Within ML-r2SCAN+rVV10 with HSE06 band edges, the cubic MgAg(110)/rhombohedral KSmS2(10-11) contact (remark: this method failed a lab check; 4f levels left out) is found to have an n-type Schottky barrier height of 0.53 eV. Within ML-r2SCAN with HSE06 band edges, the LuB2/ZnS(110) metal-semiconductor junction (remark: this method failed a lab check) is found to have an n-type Schottky barrier height of 1.22 eV. Within ML-r2SCAN+rVV10, melt-quenched amorphous TiBiTaNbOx (Ti:Bi:Ta:Nb = 36:27:20:17) (remark: a learned potential made the glass) is found to have an E of 83 GPa. TiSnO4(110) (space group P-42_1m, tetragonal) was studied in ML-r2SCAN+rVV10, where its ionisation energy equals 7.90 eV.